{"formula": "Si55O4F14H27 glass (at.%, 2.348 g/cc)", "xc": "ML-r2SCAN+rVV10", "remark": "a learned potential made the glass", "formation energy [eV/atom]": -0.39}
{"formula": "(Al2O3)0.22(ZnO)0.305(ZrO2)0.268(TiO2)0.207 glass", "xc": "ML-r2SCAN+rVV10", "remark": "a learned potential made the glass", "formation energy [eV/atom]": -3.02}
{"formula": "Ga26In7Te67 glass (at.%)", "xc": "ML-r2SCAN+rVV10", "remark": "a learned potential made the glass", "formation energy [eV/atom]": -0.22}
{"formula": "amorphous Al70Ti20Hf10 oxide", "xc": "ML-r2SCAN+rVV10", "remark": "a learned potential made the glass", "formation energy [eV/atom]": -3.30}
{"formula": "Fe80Ni14Zr6 glass (at.%)", "xc": "ML-DFT-r2SCAN", "remark": "a learned potential made the glass", "formation energy [eV/atom]": 0.07}
{"formula": "amorphous Co60Al31Ge9 oxide", "xc": "ML-r2SCAN+rVV10", "remark": "a learned potential made the glass", "formation energy [eV/atom]": -2.22}
{"formula": "(HfO2)0.77(SiO2)0.14(BaO)0.09 glass", "xc": "ML-r2SCAN+rVV10", "remark": "a learned potential made the glass", "formation energy [eV/atom]": -3.60}
{"formula": "(La2O3)0.8(Na2O)0.2 glass", "xc": "ML-r2SCAN+rVV10", "remark": "a learned potential made the glass", "formation energy [eV/atom]": -3.38}
{"formula": "Mo60Sc14Al11Ge15 glass (at.%)", "xc": "ML-DFT-r2SCAN", "remark": "a learned potential made the glass", "formation energy [eV/atom]": 0.00}
{"formula": "In14Ge21Se65 glass (at.%)", "xc": "ML-r2SCAN+rVV10", "remark": "a learned potential made the glass", "formation energy [eV/atom]": -0.31}
{"formula": "amorphous Fe78Mg18P4", "xc": "ML-DFT-r2SCAN", "remark": "a learned potential made the glass", "formation energy [eV/atom]": 0.07}
{"formula": "In20Ga18Ge14Te48 glass (at.%)", "xc": "ML-r2SCAN+rVV10", "remark": "a learned potential made the glass", "formation energy [eV/atom]": -0.19}